1. RbLuBBrO7 (C2): ML-DFT-r2SCAN density 4.72 g/cm³
2. Sc6Si2Ni2Pt3Rh (F222): ML-DFT-r2SCAN states at the Fermi level 0.468 per eV per atom